Estimates, from a fitted model

For each compound: ML-estimated highest phonon frequency [cm⁻¹]; ML-estimated Debye temperature [K]; ML-estimated formation enthalpy [eV/atom]; ML-estimated atomic volume [Å³]
Na2Ni(CO3)2 is 1500, 498, -1.74, 10.64
GeP4 is 470, 352, -0.05, 19.30
Rb4Ta3F19 is 690, 169, -3.40, 16.65
K2NaIn0.98Gd0.02H6 [#225] is 1500, 308, -0.22, 15.20
Na2NiS2 [#139] is 380, 304, -0.96, 19.19
HfHgO3 is 710, 302, -2.44, 12.98
GeTeP2Cl16 is 590, 157, -0.77, 28.4
Ba6In5Al is 170, 159, -0.46, 37.4
Cs2LiMn(ZrN)6 [#225] is 620, 358, -1.35, 16.53
Rb1.9K0.1SrSe2O8 is 910, 276, -1.78, 16.68
MgTa2N4 is 780, 467, -1.19, 11.89
AlAs0.7P0.3 is 420, 420, -0.67, 22.0
Mn0.28Fe0.72CO3 is 1500, 492, -1.62, 10.19
AlSiTe is 500, 248, -0.45, 26.5
trisodium vanadate is 860, 427, -2.31, 13.60
NiGeTe is 250, 286, -0.28, 18.67
Ca4Eu3Ta2Ga3O17 is 780, 417, -3.15, 12.93
LiAl(NH2)4 is 3400, 503, -0.52, 8.72
NBr is 990, 117, 0.23, 28.0
YbMgZn2P3 is 350, 331, -0.82, 19.45
BaB5O3F11 is 1500, 302, -3.18, 12.13
EuSr2AsO6 [#14] is 790, 397, -2.93, 13.91
Si5H3NSeO2 is 2200, 337, -0.87, 16.48
B6Pd is 1100, 791, -0.13, 8.17
Sn4SBr6 is 230, 142, -0.78, 29.8
SrZr(SiO3)3 is 1100, 558, -3.36, 13.52
Zr0.42GeTe0.58O4 is 910, 350, -2.02, 14.37
Rb2PbI6 is 140, 98.3, -1.00, 44.5
niobium monoselenide is 260, 354, -0.78, 17.61
CrGdS3 [Pnma] is 370, 357, -1.61, 18.54
Rb3Sb2Cl9 is 310, 167, -1.54, 31.8
K2CS3 [#15] is 1200, 206, -0.83, 26.3